The following values are all machine-learning estimates of the named functional's results, rather than calculations or measurements. Some random noise has been added.

ML-predicted DFT-HSE06 predicts the binding energy (positive if they attract) (between neutral defects) for a nickel–gallium defect pair (Ni_i–Ga_Ge) in zinc-blende Si0.5Ge0.5 (F-43m, an ordered alloy) to be 1.00 eV.
Entry for a hydrogen–carbon defect pair (H_Ge–C_i) in α-germanium: ML-predicted DFT-HSE06 binding energy (positive if they attract) (between neutral defects) = 3.24 eV.
With ML-predicted DFT-HSE06, the association energy (positive = bound) for neutral pair from neutral constituents for the rhenium–gold complex (Re$_\text{Si}$–Au$_\text{i}$) in zinc blende Si$_{0.5}$Ge$_{0.5}$ (F$\bar{4}$3m, ordered alloy) is about 1.5 eV.
With exchange and correlation described by ML-predicted DFT-HSE06, the Eb (> 0 is attractive) for neutral defects for the Zn_i–Pd_Ge pair in α-Ge is 2.6 eV.
Estimated E_b for neutral defects (energy cost of separating the pair) for S on Si's site next to Se on Ge's site in zinc-blende SiGe (F-43m, an ordered alloy) (ML-predicted DFT-HSE06): 2.1 eV.
Applied to an interstitial Nb atom held at the dopant-decorated vacancy MgV in diamond-cubic Ge (Fd-3m), ML-predicted DFT-HSE06 gives the interstitial detachment energy (cost of moving the added interstitial far from the cluster, all species neutral) as about 2.3 eV.
With ML-predicted DFT-HSE06, the E_bind (neutral pair from neutral constituents, positive means attraction) for Si on Ge's site next to Zn on Ge's site in diamond-cubic Ge (Fd-3m) is 0.11 eV.
When elemental silicon-I containing an extra Au atom between lattice sites attached to a complex of one vacancy and one Zn on adjoining lattice sites (remark: all defects neutral) is treated with ML-predicted DFT-HSE06, the interstitial-to-cluster binding energy is about 4.87 eV.
For Au on Ge's site next to interstitial Mo in diamond-cubic Ge (Fd-3m), we find the ML-predicted DFT-HSE06 binding energy (positive if they attract) (between neutral defects) to be 1.6 eV.
The ML-predicted DFT-HSE06 value of the association energy for neutral pair from neutral constituents (energy cost of separating the pair) for a Sc–F defect pair (Sc_{Si}–Fᵢ) in zinc blende Si₀.₅Ge₀.₅ (chemically ordered alloy) is 1.5 eV.
Using ML-predicted DFT-HSE06, we find that the binding energy (positive if they attract) (between neutral defects) for a pair made of Pd on the Ge site and interstitial Cu (Pd_Ge–Cuᵢ) in zinc-blende Si₀.₅Ge₀.₅ (F-43m, #216, an ordered alloy) is about 1.9 eV.
We consider the Cr-W pair (Cr_Ge–W_i) in zinc-blende Si0.5Ge0.5 (F-43m, an ordered alloy), for which the ML-predicted DFT-HSE06 binding energy for neutral defects (isolated defects minus complex) is 2.2 eV.
System: a monovacancy with one Mg substituted in its first shell in diamond cubic Si (Fd-3m) with the Ru_i defect attached (remark: all defects neutral); functional: ML-predicted DFT-HSE06; incremental interstitial binding energy: 2.9 eV.
